Surrogate-model predictions

hexagonal La2O3, Sr on La's site next to interstitial Fe by ML-estimated HSE06 => energy released by the reaction Sr_La(-1) + Fe_i(+1) → Sr_La–Fe_i(0) 0.33 eV
diamond cubic Si (Fd-3m), Ga on Si's site next to P on Si's site by ML-estimated HSE06 => complex binding energy with E_F at the valence band's top 0.78 eV
rhombohedral LaAlO3 (R-3c), nearest-neighbor pair of a Na atom occupying an Al site and a F_O substitution by surrogate HSE06 => binding energy (positive if they attract) (Fermi level at the valence band's top) 0.27 eV
zircon, ZrSiO4, La_Zr-Mg_Zr pair by surrogate HSE06 => binding energy at E_F = the valence band's top 0.57 eV
diamond (C), nearest-neighbour configuration of Sn on the C sublattice and Zr on the C sublattice by estimated HSE06 => binding energy of the pair in charge state -2 -1.31 eV
4H-SiC, B substituting for C immediately neighbouring the N-on-Si substitution by estimated HSE06 => binding energy (positive if they attract) (B_C(-1) + N_Si(+1) → B_C–N_Si(0)) 2.05 eV
zinc-blende GaP, Ge on Ga's site next to Zn on Ga's site by ML-estimated HSE06 => binding energy (positive if they attract) (Fermi level at the conduction band's bottom) 0.36 eV
wurtzite AlN (P63mc), substitutional Nb on the Al site and the V_Al defect side by side by estimated HSE06 => neutral complex dissociation energy 5.39 eV
α-Al2O3 (R-3c), one Ge atom in place of a host Al atom next to substitutional Ga on the O site by estimated HSE06 => energy gain upon Ga_O(-1) + Ge_Al(0) → Ga_O–Ge_Al(-1) 2.34 eV
germanium, K on Ge's site next to Si on Ge's site by surrogate HSE06 => binding energy (positive if they attract) (K_Ge(-1) + Si_Ge(0) → K_Ge–Si_Ge(-1)) 0.32 eV
monoclinic HfO2, B on Hf's site next to Si on Hf's site by surrogate HSE06 => energy lowering upon pairing, B_Hf(+2) + Si_Hf(+1) → B_Hf–Si_Hf(+3) 0.88 eV
InGaZnO4 (P2/m), Zn_Ga-Mn_i pair, an ordered alloy by ML-predicted HSE06 => binding energy associated with Zn_Ga(-1) + Mn_i(+2) → Zn_Ga–Mn_i(+1) 1.26 eV
β-Si3N4, nearest-neighbor pair of Y on the Si site and C on the Si site by ML-estimated HSE06 => binding energy (Fermi level at the valence band's top) 1.45 eV
cubic BN, Si at a B site beside Cd at a B site by surrogate HSE06 => neutral complex dissociation energy 5.28 eV
wurtzite BeO, Zn in place of one Be atom beside substitutional K on the Be sublattice by ML-predicted HSE06 => Fermi-level-dependent binding energy at the valence band's top -0.15 eV
CaF2 (Fm-3m), nearest-neighbor pair of Ta substituting for Ca and Ge on the Ca site by ML-estimated HSE06 => binding energy (positive if they attract) (Ge_Ca(-2) + Ta_Ca(+1) → Ge_Ca–Ta_Ca(-1)) 1.9 eV
zincblende GaAs, Zn atom occupying a Ga lattice site next to a vanadium interstitial by ML-predicted HSE06 hybrid DFT => pairing energy for (Zn$_\text{Ga}$-vanadium$_\text{i}$)$^{0}$ formed from Zn$_\text{Ga}^{-}$ + vanadium$_\text{i}^{+}$ (positive if bound) 0.51 eV
bulk 2H-MoS2, Fe replacing a Mo atom paired with Ga replacing a Mo atom by ML-estimated HSE06 => charge-conserving binding energy for Fe_Mo(0) + Ga_Mo(-1) → Fe_Mo–Ga_Mo(-1) -0.05 eV
wurtzite GaN, Hf_Ga substitution beside C in place of one N atom by ML-HSE06 => E_B (neutral) 2.91 eV
zinc-blende GaSb (F-43m), Sn_Ga-Cl_i pair by ML-estimated HSE06 => E_B (neutral) 0.73 eV
zinc-blende ZnS, nearest-neighbor pair of interstitial Cl and Ag substituting for Zn by ML-HSE06 => pair binding energy at total charge -2 -0.14 eV
2H-WSe2, Zr substituting for W directly beside Sn on the W sublattice by ML-estimated HSE06 => binding energy of the complex formed via Sn_W(-1) + Zr_W(-2) → Sn_W–Zr_W(-3) -0.73 eV
β-Ga2O3, single C atom replacing O next to Mo at a site normally held by Ga by ML-predicted HSE06 => binding energy (Fermi level at the conduction band's bottom) 0.88 eV
bulk 2H-WS2, Mg on W's site next to Ti on W's site by ML-predicted HSE06 => charge-conserving binding energy for Mg_W(0) + Ti_W(-1) → Mg_W–Ti_W(-1) 0.74 eV